{"formula": "InZrMnGa3", "sg": "R3m, #160", "xc": "ML-r2SCAN", "current spin polarization [%]": 7}